Estimated by a model fitted to DFT

half-Heusler LiAlGe(110)/monoclinic HfZrO₄(001) [ferroelectric hafnia (100)] / ML-estimated r²SCAN+rVV10 / interface separation energy: 1.31 J/m2